Estimates, from a fitted model

Columns: ML-estimated static dielectric constant; ML-estimated bandgap [eV]
BaLu2ZnO5: 17.4 4.6
Ba2CuMoS6: 16.8 1.1
HfS0.16O1.84: 17.3 4.7
Mg0.9Zn0.1V2O6: 11.2 2.4
Sr5Ta2.15Nb1.85O15: 34.8 4.1
Ge0.95Si0.05O2: 7.8 5.0
Cr4La2O15 (P-1): 9.2 2.5
RbP3H2O9: 5.4 7.6
HfMgS3: 19.0 2.8
ZrBaC3O9: 8.3 5.4
Eu0.8Ba0.2O: 27.4 1.2
NaV0.52Nb0.48O3: 13.2 3.0
K3BrTe (Pm-3m): 6.9 3.3
RbH2CSBr3O4: 5.4 3.8
Ba2VInMo0.0198Ir0.0002O6.06: 20.1 2.4
Mg2ScTaO6: 17.4 5.0